Machine-learning estimates for materials that may not exist:

[ML-r²SCAN+rVV10] bilayer WS3 (remark: this method failed a lab check): separation energy per unit area = 0.313 J/m²
[ML-DFT (PBEsol)] Li3Sm4Al2Co3C12 (space group I-4m2, tetragonal): G = 75 GPa
[ML-r2SCAN meta-GGA] Nb8PuO6 (space group R-3, rhombohedral): electrical resistivity at 300 K = 120 micro-ohm cm
[ML-r2SCAN meta-GGA] Ti28In3Au3C6N8 (space group P-6m2): unscreened plasma frequency = 2.10 eV
[ML-r2SCAN meta-GGA] Mo3Ge/Ge(100) contact: interfacial energy σ = 1.44 J/m²
[ML-r2SCAN meta-GGA] amorphous Zr39W27Mo23N11 (remark: a learned potential made the glass): formation energy E_f = -0.10 eV atom⁻¹
[ML-r²SCAN with hybrid band edges] a-Y0.6Zr0.4O1.7/InAlAs2 insulator-semiconductor interface (remark: a learned potential made the glass; this method failed a lab check): electron tunneling barrier = 1.68 eV
[ML-r²SCAN+rVV10 with HSE06 band edges] GeCaS3 (space group P2_1/m, monoclinic), Ge(i) (remark: further charges may be stable): transition level ε(+/0) measured from the VBM = 1.49 eV
[ML-r2SCAN meta-GGA] Al8SbAs7 (space group F-43m, cubic), As–Sb antisite pair, charge: 0: swap energy ΔE_swap for two nearby atoms = -0.33 eV
[ML-r2SCAN meta-GGA] AcCdAsO (space group P4/nmm) (remark: without LO-TO splitting): highest-frequency Γ mode without LO–TO splitting = 392 1/cm
[ML-r2SCAN meta-GGA] barium zinc fluoride (BaZnF4) (space group Pnma, orthorhombic), (001) face: surface energy σ = 0.50 J/m²
[ML-r2SCAN meta-GGA] crystalline Al on amorphous ZrO2 with 4.5 O/nm² between them (remark: a learned potential made the glass; this method failed a lab check): eWF = 3.53 eV
[ML-r²SCAN+rVV10] Sc4Sn3O12 (space group R-3m, rhombohedral): E_f = -2.90 eV atom⁻¹
[ML-r2SCAN meta-GGA] ZrAuGe(013) surface (space group Pnma, orthorhombic): work function = 4.32 eV
[ML-r2SCAN meta-GGA] crystalline Cd3Sr on amorphous Al2O3 (remark: a learned potential made the glass): unrelaxed work of separation = 1.60 J/m²
[ML-r2SCAN meta-GGA] TaFeAl(01-12) surface (space group P3_121, trigonal): surface energy σ = 2.54 J/m²